Formula	Method	Minimum atom–atom distance between film and substrate [Å]
ZnWO4(010)/RbNdO2(10-14)	ML-r²SCAN+rVV10	2.0
VFeSb(110)/CuAl(001)	ML-r²SCAN+rVV10	2.3
Ti2InN(0001)/ScPt3(111)	ML-r²SCAN+rVV10	2.6
Pt(111)/Pt(110), fit 4	ML-r²SCAN+rVV10	2.6
LaZn(110)/Ag2O3(010)	ML-r²SCAN+rVV10	1.9
TaAs(001)/InP(111)B	ML-r²SCAN+rVV10	2.5
R-3m Ba2NF(01-12) on Fd-3m Si(100)	ML-r²SCAN+rVV10	1.7
CaTiO3(010)/CaAgAs(10-10)	ML-r²SCAN+rVV10	2.2
P63/mmc PdTe(10-10) on F-43m CdSe(110)	ML-r²SCAN+rVV10	2.7
Pt2Si(112)/LaAsTe(001)	ML-r²SCAN+rVV10	2.6
hexagonal PdSe(10-10)/Y3Al5O12(100)	ML-r²SCAN+rVV10	1.9
LuMg(110)/Bi2Ru2O7(111)	ML-r²SCAN+rVV10	2.0